Estimates, from a fitted model

# ML-estimated melting point [K]; ML-estimated bulk modulus [GPa]; ML-estimated average atomic volume [Å^3]; ML-estimated formation enthalpy [eV/atom]
Cs$_{8}$CeO$_{6}$ is 1003, 28.0, 28, -1.82
sodium hexafluorohafnate(IV) is 1042, 43.9, 13.3, -3.67
SrMn2Ni3F12 is 1245, 87, 12.4, -2.83
Tl9BiSe6 is 800, 27.7, 29, -0.34
Cu$_{12}$P$_{4}$S$_{13}$ is 1021, 52, 17.6, -0.32
Cs3Sc2Br9 is 1023, 14.3, 35, -2.11
lithium pertechnetate is 721, 28.4, 13.3, -1.70
Zr$_{2}$Ga$_{3}$Cu$_{3}$Br$_{2}$Cl$_{12}$ is 650, 18.5, 25, -1.39
HgIn2Se3I is 943, 22.9, 31, -0.53
AlSbPt is 1464, 132, 19.8, -0.71
Zn$_{2}$Re$_{4}$WO$_{18}$ is 1053, 35.5, 15.9, -1.71
Lu2Ba2Zr is 1164, 22.3, 38, -0.01
KTeCN is 548, 14.6, 26, -0.23
HfCoC$_{2}$ is 2121, 237, 10.5, -0.48
Ho26Rh8In9 is 1322, 68, 25, -0.69
SiF5 is 214, 8.9, 14.4, -3.01
EuSn is 1453, 39.1, 31, -0.81
Tl$_{3}$SbO$_{3}$ is 760, 23.9, 21, -0.96
Lu$_{2}$Cu$_{3}$F$_{12}$ is 1161, 58, 12.6, -2.97
P$_{3}$Pd$_{2}$ is 1136, 119, 16.3, -0.43
Cs$_{3}$LaF$_{6}$ is 1155, 26.0, 25, -3.49
HoRe2 is 2756, 210, 18.4, -0.25
ZrBr2.37I0.5 is 862, 15.9, 32, -1.54
VPt7 is 1776, 269, 14.8, -0.17
bromine(I) fluoride is 250, 9.6, 22, -0.58
NdTe$_{2}$S (Cmcm) is 1401, 51, 27, -1.32
CeRuSe$_{3}$ is 1506, 87, 22, -1.24
LaTa$_{9}$Ge$_{4}$ is 2410, 176, 18.2, -0.38
K2Cl6S is 728, 17.1, 26, -1.14
Mn$_{57}$Pt$_{13}$ is 1653, 122, 13.9, -0.25
TiCo$_{2}$Sb is 1657, 167, 14.0, -0.46
Sr$_{2}$ClNi is 1047, 27.6, 31, -1.08